Learned estimates of DFT results for known or invented materials (not first-principles results).

We ran ML-r2SCAN with HSE06's shift on a-Te–Ti–O (22 at.% Te, 11.3 at.% Ti and 66.7 at.% O) (remark: a learned potential made the glass; this method failed a lab check) and found that its estimated Tauc-plot optical bandgap is 3.6 eV.
When a-Te–Nb–Ti–Ta–O (10.5 at.% Te, 9.3 at.% Nb, 6.2 at.% Ti, 5 at.% Ta and 69 at.% O) is calculated with ML-r2SCAN with HSE06's shift (remark: a learned potential made the glass; this method failed a lab check), the estimated Tauc-plot optical bandgap is 3.8 eV.
We ran ML-r2SCAN with HSE06's shift on a-GeSbSe (atomic ratio Ge:Sb:Se = 35:25:40) (remark: a learned potential made the glass; this method failed a lab check) and found that its estimated Tauc-plot optical bandgap is 0.6 eV.
We ran ML-r2SCAN with HSE06's shift on a-YPSe (atomic ratio Y:P:Se = 33:8:59) (remark: a learned potential made the glass; this method failed a lab check) and found that its estimated Tauc-plot optical bandgap is 2.3 eV.